# Approximate values from a learned model for materials that may not exist

ML-r²SCAN with HSE06 band edges run on pyrite-type RuTe2, Mn-on-Te substitution (remark: further charges may be stable) finished: (+/0) donor level above the valence band = 0.54 eV
ML-DD-RSH-CAM run on W2MoSe6 (P-6m2), interstitial H (remark: further charges may be stable) finished: (+/0) donor level above the valence band = 1.14 eV